Estimates for ideal, clean interfaces

hexagonal NiSb(10-11) deposited on L12 TmIn3(110) by ML-r2SCAN+rVV10 -> work per unit area to separate the interface into two free surfaces 2.3 J/m2
cubic Mg3NF3(100) deposited on tetragonal AgAlS2(101) by ML-r2SCAN+rVV10 -> work per unit area to separate the interface into two free surfaces 0.82 J/m2